Formula	Space group	System	Method	Diffusion energy barrier [eV]
MgZr6MoN8	No. 225	Va_N migration, path: the easiest	ML-r²SCAN on a learned potential's paths	2.98